Approximate values: calculated results with some random noise added.

We consider cadmium substituted for aluminum or gallium at the interface between AlAs and the GaAs(001) substrate (1.56×10¹⁴ per cm²), for which the approximate HSE06 hybrid DFT partition energy (inside AlAs less inside GaAs) is about 0.27 eV.
In the case of scandium substituted for aluminum or gallium at the interface between AlAs and the GaAs(001) substrate (1.56×10¹⁴ per cm²), the partition energy (inside AlAs less inside GaAs) from approximate HSE06 hybrid DFT is about -0.20 eV.
Turning to substitutional N on Ge or Si sites at the Ge/Si(110) interface (1.59×10¹⁴ per cm²) (remark: another sort of site lies lower), the approximate HSE06 hybrid DFT partition energy (inside Ge less inside Si) amounts to about 0.5 eV.
For Ge in place of Al, Ga or In at the interface of In0.5Al0.5As on In0.5Ga0.5As(001) (1.44×10¹⁴ per cm²), the partition energy (inside In0.5Al0.5As less inside In0.5Ga0.5As) at the approximate HSE06 hybrid DFT level of theory is about 0.0 eV.
For reference, the approximate r2SCAN meta-GGA partition energy (inside GaAs less inside Ge) for interfacial Cu_i in GaAs/Ge(001) (1.55×10¹⁴ per cm²) (remark: another sort of site lies lower) is 0.3 eV.
If approximate r2SCAN meta-GGA is used for substitutional Pb on Ge or Si sites at the Si<sub>0.75</sub>Ge<sub>0.25</sub>/Si(110) interface (1.19×10¹⁴ per cm²) (remark: the alloy is an ordered stand-in), the resulting partition energy (inside Si0.75Ge0.25 less inside Si) is about -0.05 eV.
Entry for substitutional Sn on Ge or Si sites at the Si<sub>0.5</sub>Ge<sub>0.5</sub>/Si(110) interface (1.19×10¹⁴ per cm²) (remark: the alloy is an ordered stand-in): approximate r2SCAN meta-GGA partition energy (inside Si0.5Ge0.5 less inside Si) = about 0.1 eV.
Based on approximate r2SCAN meta-GGA, the partition energy (inside In0.5Al0.5P less inside In0.5Ga0.5P) for Cd in place of Al, Ga or In at the interface of In0.5Al0.5P on In0.5Ga0.5P(001) (1.55×10¹⁴ per cm²) is estimated at 0.22 eV.
Applied to interstitial Cl at the Ge/Si(110) interface (1.59×10¹⁴ per cm²) (remark: another sort of site lies lower), approximate HSE06 hybrid DFT gives the partition energy (inside Ge less inside Si) as about -0.1 eV.
In approximate HSE06 hybrid DFT, the partition energy (inside Si0.5Ge0.5 less inside Si) associated with interfacial Na_i in Si<sub>0.5</sub>Ge<sub>0.5</sub>/Si(110) (1.19×10¹⁴ per cm²) (remark: the alloy is an ordered stand-in) is -0.3 eV.
The approximate HSE06 hybrid DFT value of the partition energy (inside Si0.75Ge0.25 less inside Si) for interfacial Cl_i in Si<sub>0.75</sub>Ge<sub>0.25</sub>/Si(110) (1.19×10¹⁴ per cm²) (remark: the alloy is an ordered stand-in) is about 0.02 eV.
As for Zn in place of Ge or Si at the interface of Si0.5Ge0.5 on Si(001) (1.69×10¹⁴ per cm²) (remark: the alloy is an ordered stand-in), the partition energy (inside Si0.5Ge0.5 less inside Si) with approximate r2SCAN meta-GGA comes out at about -0.42 eV.
In the approximate r2SCAN meta-GGA description of Cu as an interstitial at the interface of Ge on Si(111) (1.95×10¹⁴ per cm²) (remark: another sort of site lies lower), the partition energy (inside Ge less inside Si) is about 0.62 eV.
